ML-r²SCAN+rVV10 gives Ca$_{11}$TlSb$_{6}$ (space group P4/nmm) a Young's modulus of 62 GPa. ML-r²SCAN gives Mg3Al4In2Ag3 (space group P21) a Young's modulus of 71 GPa. ML-r²SCAN gives Ga$_{4}$IrNi$_{2}$Sr (space group R$\bar{3}$m) a Young's modulus of 122 GPa. ML-r²SCAN predicts that PtNdGe$_{2}$ (space group Immm) has a Young's modulus of 155 GPa. ML-r²SCAN gives VSiNiAuN$_{2}$ (space group P3) a Young's modulus of 195 GPa. ML-r²SCAN gives Y$_{4}$SeS$_{2}$ (space group R$\bar{3}$m) a Young's modulus of 106 GPa. ML-r²SCAN predicts that In$_{2}$Zn$_{10}$Ti (space group Fmmm) has a Young's modulus of 108 GPa. ML-r²SCAN gives NiAgRhF6 (space group P312) a Young's modulus of 47.2 GPa.